According to ML-r2SCAN+rVV10 with HSE06 band edges, a vacant vanadium site (Va_V) in VO5As (P4/n, No. 85) (remark: further charges may be stable) has a (1+/0) CTL above the VBM of 1.37 eV.
At the ML-HSE06 hybrid DFT level, niobium replacing molybdenum (NbMo) in sodium molybdenum oxide Na2Mo2O7 (P-1, No. 2) (remark: further charges may be stable) shows a (1+/0) CTL above the VBM of 1.56 eV.
At the ML-HSE06 hybrid DFT level, a barium self-interstitial (Ba_i) in barium tin oxide Ba2SnO4 (Cmce, No. 64) (remark: further charges may be stable) shows a (1+/0) CTL above the VBM of 4.44 eV.
According to ML-r2SCAN with HSE06 band edges, antisite phosphorus on the aluminum sublattice (PAl) in chalcopyrite Ga0.5Al0.5P (remark: further charges may be stable) has a (1+/0) CTL above the VBM of 1.48 eV.
According to ML-r2SCAN with HSE06 band edges, neodymium replacing barium (Nd_Ba) in V2BaTeO8 (P21/c, No. 14) (remark: further charges may be stable; 4f levels left out) has a (1+/0) CTL above the VBM of 2.38 eV.
According to ML-DD-RSH-CAM, iron replacing lithium (FeLi) in lithium beryllium phosphide LiBeP (P4/nmm, No. 129) (remark: further charges may be stable) has a (1+/0) CTL above the VBM of 1.41 eV.
At the ML-HSE06 hybrid DFT level, a tellurium self-interstitial (Te_i) in sodium lithium aluminum telluride NaLiAl2Te4 (I-4, No. 82) (remark: further charges may be stable) shows a (1+/0) CTL above the VBM of 0.56 eV.
At the ML-HSE06 hybrid DFT level, fluorine replacing selenium (FSe) in BeAg2GeSe4 (I-4, No. 82) (remark: further charges may be stable) shows a (1+/0) CTL above the VBM of 0.65 eV.
At the ML-HSE06 hybrid DFT level, S vacancy in Mg2ZnSe2S (Cmc21) (remark: further charges may be stable) shows a (1+/0) CTL above the VBM of 1.73 eV.
At the ML-HSE06 hybrid DFT level, fluorine replacing sulfur (FS) in zirconium sulfide ZrS3 (Cmcm, No. 63) (remark: further charges may be stable) shows a (1+/0) CTL above the VBM of 1.68 eV.
At the ML-HSE06 hybrid DFT level, chlorine replacing sulfur (ClS) in YSF (P4/nmm, No. 129) (remark: further charges may be stable) shows a (1+/0) CTL above the VBM of 2.26 eV.
At the ML-r2SCAN with HSE06 band edges level, antisite oxygen on the hafnium sublattice (OHf) in strontium hafnium oxide Sr2Hf7O16 (R-3, No. 148) (remark: further charges may be stable) shows a (1+/0) CTL above the VBM of 1.12 eV.
At the ML-r2SCAN+rVV10 with HSE06 band edges level, a phosphorus self-interstitial (P_i) in NiRbPS4 (I4/mcm, No. 140) (remark: further charges may be stable) shows a (1+/0) CTL above the VBM of 1.17 eV.
At the ML-r2SCAN with HSE06 band edges level, Mg on Sc's site in MgSc2S4 (Fd-3m) (remark: further charges may be stable) shows a (1+/0) CTL above the VBM of 0.27 eV.
At the ML-r2SCAN with HSE06 band edges level, Tb on Ag's site in AgAlSe2 (I-42d) (remark: further charges may be stable; 4f levels left out) shows a (1+/0) CTL above the VBM of 2.07 eV.
At the ML-HSE06 hybrid DFT level, zirconium replacing lutetium (ZrLu) in lutetium lead oxide Lu2Pb4O11 (C2/c, No. 15) (remark: further charges may be stable) shows a (1+/0) CTL above the VBM of 1.89 eV.
At the ML-HSE06 hybrid DFT level, interstitial Er in ErNbN2 (P63/mmc) (remark: further charges may be stable; 4f levels left out) shows a (1+/0) CTL above the VBM of 0.87 eV.
At the ML-HSE06 hybrid DFT level, arsenic replacing chromium (AsCr) in copper chromium oxide Cu2CrO5 (C2/c, No. 15) (remark: further charges may be stable) shows a (1+/0) CTL above the VBM of 0.49 eV.
According to ML-r2SCAN with HSE06 band edges, chlorine replacing selenium (ClSe) in magnesium indium selenide Mg2In2Se5 (P-3m1, No. 164) (remark: further charges may be stable) has a (1+/0) CTL above the VBM of 1.44 eV.
According to ML-r2SCAN+rVV10 with HSE06 band edges, iodine replacing selenium (ISe) in cadmium selenide CdSe (F-43m, No. 216) (remark: further charges may be stable) has a (1+/0) CTL above the VBM of 1.49 eV.
According to ML-HSE06 hybrid DFT, fluorine replacing sulfur (FS) in Zn2P2S6 (C2/m, No. 12) (remark: further charges may be stable) has a (1+/0) CTL above the VBM of 1.57 eV.
According to ML-HSE06 hybrid DFT, interstitial H in Cd5SeS4 (I-4m2) (remark: further charges may be stable) has a (1+/0) CTL above the VBM of 1.89 eV.
According to ML-r2SCAN+rVV10 with HSE06 band edges, phosphorus replacing sulfur (PS) in ordered WSe0.5S1.5 (Pm, No. 6) (remark: further charges may be stable) has a (1+/0) CTL above the VBM of 0.01 eV.
According to ML-HSE06 hybrid DFT, antisite tin on the praseodymium sublattice (SnPr) in SnPr2Si2S8 (Cc, No. 9) (remark: further charges may be stable; 4f levels left out) has a (1+/0) CTL above the VBM of 0.84 eV.
According to ML-r2SCAN with HSE06 band edges, a vacant tellurium site (VTe) in NaGe5BiTe4S8 (P2221, No. 17) (remark: further charges may be stable) has a (1+/0) CTL above the VBM of 0.51 eV.
According to ML-r2SCAN with HSE06 band edges, fluorine replacing sulfur (FS) in Zn4P6N12S (I-43m, No. 217) (remark: further charges may be stable) has a (1+/0) CTL above the VBM of 3.60 eV.
According to ML-HSE06 hybrid DFT, a vacant tungsten site (VW) in lithium tungsten indium phosphide LiWIn26P26 (Cm, No. 8) (remark: further charges may be stable) has a (1+/0) CTL above the VBM of 0.49 eV.
According to ML-DD-RSH-CAM, a vacant gadolinium site (VGd) in Hg3CuGdSrTe9 (P-1, No. 2) (remark: further charges may be stable) has a (1+/0) CTL above the VBM of 0.26 eV.
At the ML-HSE06 hybrid DFT level, cobalt replacing lithium (CoLi) in Li3NaSiO4 (I41/a, No. 88) (remark: further charges may be stable) shows a (1+/0) CTL above the VBM of 4.35 eV.
According to ML-HSE06 hybrid DFT, a vacant selenium site (VSe) in strontium selenide SrSe (Fm-3m, No. 225) (remark: further charges may be stable) has a (1+/0) CTL above the VBM of 2.56 eV.
At the ML-r2SCAN+rVV10 with HSE06 band edges level, Mo on Te's site in MgMoTeO6 (P21212) (remark: further charges may be stable) shows a (1+/0) CTL above the VBM of 2.62 eV.
At the ML-DD-RSH-CAM level, bromine replacing selenium (BrSe) in platinum tin selenide PtSnSe (Pca21, No. 29) (remark: further charges may be stable) shows a (1+/0) CTL above the VBM of 0.54 eV.